| Formula | Space group | System | Method | Remark | Result |
|---|---|---|---|---|---|
| BGe7Na24O32 | R3, no. 146 | V_{O}^{×}, O-rich | ML-r²SCAN | - | formation energy -0.2 eV |
| CLaScTe | P63mc, no. 186 | - | ML-HSE06 | - | estimated band gap 0.1 eV |
| TiSe2 (0001) (P-3m1) on top of AlGa3N4 (010) (Cm) [wurtzite (11-20)] | - | - | ML-r2SCAN+rVV10 with HSE06 band edges | this method failed a lab check | electron barrier 2.6 eV |
| Fe5Ga6Rh4(11-20) slab | P-6m2, no. 187 | - | an ML model of the study of adsorption in HSE06 (starting from r2SCAN's structures) | - | adsorption energy of CO by HSE06 -1.7 eV |
| IrPdSb | P21/m, no. 11 | - | ML-r²SCAN | - | shear modulus 46 GPa |
| interface of β-Ga1.75In0.25O3 with β-Ga1.25Al0.75O3, coherently strained to (−201)-oriented β-Al1.25In0.25Ga0.5O3 | - | - | an ML model of a dielectric-dependent hybrid + SOC | this method failed a lab check | electron barrier from the first layer into the second 0.7 eV |
| CrGaO8V2 | P-421m, no. 113 | - | ML-r2SCAN+U | without LO-TO splitting | highest zone-center phonon 868 cm-1 |
| PdAs2 | Pa-3 | - | ML-r²SCAN | - | formation energy -0.3 eV/atom |
| RuS4Sn3 | P63mc, no. 186 | - | ML-HSE06 | - | electronic permittivity 10 |
| a-Ta2O5-SiO2-HfO2-ZrO2 (27.1 mol% SiO2, 17.1 mol% HfO2 and 12.9 mol% ZrO2, balance Ta2O5) | - | - | ML-r2SCAN with HSE06's shift | a learned potential made the glass; this method failed a lab check | estimated Tauc gap 4.9 eV |
| Al2As3InTe2(10-17) slab | R3m, no. 160 | - | ML-r²SCAN | - | surface energy 0.5 J/m2 |
| AgAu5Zn4 | P4/mmm, no. 123 | V_{Au}^{×}, Au-rich | ML-r²SCAN | - | formation energy 0.4 eV |
| CaCuRhO4 | C2/c | - | ML-r2SCAN+U | without LO-TO splitting | highest zone-center phonon 631 cm-1 |
| Ge4Mo3S16Zr | Amm2, no. 38 | Mo–Ge antisite pair, charge: 0 | ML-r2SCAN+rVV10 | - | energy to exchange two nearby atoms 2.1 eV |
| Ti3InN (100) (Pm-3m) on top of Ag3PO4 (100) (P-43n) | - | - | ML-r2SCAN+rVV10 with HSE06 band edges | this method failed a lab check | electron barrier 0.2 eV |
| Ho2InRh(102) slab | P4/mmm, no. 123 | - | ML-RPBE | - | adsorption energy of NH2 by RPBE -1.0 eV |
| PbTiO3/LaSc0.75In0.25O3 on SrTiO3(001) | - | - | an ML model of a dielectric-dependent hybrid + SOC | this method failed a lab check | electron barrier from the first layer into the second 3.1 eV |
| Na3SbSe3Te(11-20) slab | R3m, no. 160 | from the bulk band edges | ML-r2SCAN+rVV10 | - | ionization potential 4.4 eV |
| Al2As3La | Cmc21, no. 36 | Al hopping between interstitial positions, ion charge: 3, path: the easiest | ML-r2SCAN on a learned potential's paths | - | migration barrier 0.8 eV |
| 2L-TiNbTe4 | - | - | ML-r2SCAN+rVV10 | this method failed a lab check | work of separation 0.37 J/m² |
| Sb (0001) on a Hf-terminated orthorhombic perovskite-type SrHfO3 (010) substrate | - | - | ML-r2SCAN+rVV10 | this method failed a lab check | work of separation 0.4 J/m² |
| amorphous BaO/Al2O3-doped SiO2 (17.1 mol% BaO and 7 mol% Al2O3) | - | - | ML-r2SCAN with HSE06's shift | a learned potential made the glass; this method failed a lab check | estimated Tauc gap 6.6 eV |
| CaS3Sc | Pnma, no. 62 | - | ML-r²SCAN | - | electronic permittivity by r2SCAN 7.8 |
| ML GaSe on a ZrSiS electrode | - | - | ML-r2SCAN+rVV10 | - | unrelaxed work of separation 0.3 J/m² |